Estimated by a model fitted to DFT

formula & theory & remark & interfacial work of separation [J m⁻²] \\
\hline
fcc rhodium(100) on a tantalum nitride (10-10) [P-62m] substrate & estimated r2SCAN+rVV10 & - & 4.68 \\
rock-salt indium monotelluride (111) on a hexagonal NbAu2(11-20) substrate & estimated r2SCAN+rVV10 & - & 1.79 \\
P4/mmm CuAu(110) on Fm-3m SrF2(110) & estimated r2SCAN+rVV10 & this method failed a lab check: work of separation & 0.49 \\
monoclinic strontium dialuminate (100) on a trigonal SrMg2N2(10-11) substrate & estimated r2SCAN+rVV10 & - & 0.87 \\
rhombohedral copper aluminum oxide (11-20) on a hexagonal boron nitride (0001) substrate & estimated r2SCAN+rVV10 & - & 0.39 \\
Im-3m Fe(110) on P42/mnm MoO2(100) & estimated r2SCAN+rVV10 & - & 2.28 \\
tetragonal Ta5Ge3(101) on a hexagonal Pd2Ge(11-21) substrate & estimated r2SCAN+rVV10 & - & 3.45 \\
Fm-3m Au(111) on P63/mmc Ti(10-10) & estimated r2SCAN+rVV10 & - & 4.05 \\
MAX-phase Ti2AlN(0001) on a fcc aluminum(111) substrate & estimated r2SCAN+rVV10 & - & 3.98 \\
cubic Co2MnSi(110) on a fluorite calcium fluoride (110) substrate & estimated r2SCAN+rVV10 & this method failed a lab check: work of separation & 0.74 \\
cubic potassium hexachloroplatinate (110) on a cubic copper niobium selenide (110) substrate & estimated r2SCAN+rVV10 & - & 0.36 \\
cubic indium antimonide (110) on a rhombohedral rubidium iodate (11-20) substrate & estimated r2SCAN+rVV10 & - & 0.56 \\
cubic titanium carbide (100) on an orthorhombic copper germanide (001) substrate & estimated r2SCAN+rVV10 & - & 2.11 \\
I4/mcm Ta2B(101) on Pnma Ca2Si(100) & estimated r2SCAN+rVV10 & this method failed a lab check: work of separation & 2 \\
Cmcm CaAg(111) on P6/mmm AlB2(10-12) & estimated r2SCAN+rVV10 & - & 2.07 \\
marcasite-type copper diselenide (010) on an orthorhombic molybdenum trioxide (100) substrate & estimated r2SCAN+rVV10 & this method failed a lab check: work of separation & 0.23 \\
orthorhombic indium monosulfide (101) on a rhombohedral thorium(IV) nitride (01-15) substrate & estimated r2SCAN+rVV10 & - & 0.86 \\
indium monoselenide (0001) [P-6m2] on an orthorhombic silver copper sulfide (100) substrate & estimated r2SCAN+rVV10 & - & 0.25 \\
hexagonal gallium nitride (0001)B on a cubic germanium(111) substrate & estimated r2SCAN+rVV10 & - & 1.69 \\
tetragonal Ba2Nb5O9(001) on an orthorhombic ScAlN2(110) [wurtzite (10-10)] substrate & estimated r2SCAN+rVV10 & this method failed a lab check: work of separation & 1.65 \\
cubic niobium monoxide (100) on a trirutile magnesium antimonate (100) substrate & estimated r2SCAN+rVV10 & this method failed a lab check: work of separation & 3.83 \\
cubic barium stannate (100) on a zinc-blende beryllium telluride (110) substrate & estimated r2SCAN+rVV10 & - & 0.43 \\
tetragonal tungsten disilicide (101) on a trigonal CaMg2Sb2(10-11) substrate & estimated r2SCAN+rVV10 & this method failed a lab check: work of separation & 1.13 \\
tin(100)–sodium oxide (110) interface & estimated r2SCAN+rVV10 & this method failed a lab check: a work of adhesion's change between two substrates & 0.96 \\
tantalum nitride (10-10) [P-6m2] on a hexagonal NdGa2(10-11) substrate & estimated r2SCAN+rVV10 & - & 1.88 \\
tetragonal dicobalt boride (110) on a cubic ruthenium aluminide (100) substrate & estimated r2SCAN+rVV10 & - & 4.88 \\
hexagonal lithium phosphide (0001) on a hexagonal SrCuAs(0001) substrate & estimated r2SCAN+rVV10 & - & 1.22 \\
Pnma NiSi(001) on Fm-3m NaBr(100) & estimated r2SCAN+rVV10 & this method failed a lab check: work of separation & 0.39 \\
palladium(111)–lead(II) oxide (001) interface & estimated r2SCAN+rVV10 & this method failed a lab check: a work of adhesion's change between two substrates & 1.32 \\
CaFe2O4-type strontium yttrium oxide (001) on a cubic lithium antimonide (100) substrate & estimated r2SCAN+rVV10 & - & 1.17 \\
hexagonal cobalt(10-10) on a tetragonal ditungsten boride (001) substrate & estimated r2SCAN+rVV10 & - & 5.48 \\
B2 YAg(111) on a tetragonal Hf3Ge2(100) substrate & estimated r2SCAN+rVV10 & - & 2.65 \\